Machine-learning estimates, not calculations

We ran ML-r2SCAN on vacancy-assisted W on Al sites (with V_Al) in the -2 charge state in Al2O3 (θ-phase) and found that its migration barrier is 2.94 eV.
When Ga in place of one Y atom paired with interstitial N in C-type Y2O3 is calculated with ML-estimated HSE06, the association energy for Ga_Y(0) + N_i(0) → Ga_Y–N_i(0) is 0.85 eV.